## BiVO4(010) surface in No. 13
ML-DFT-r2SCAN results
surface energy: 0.4 J/m²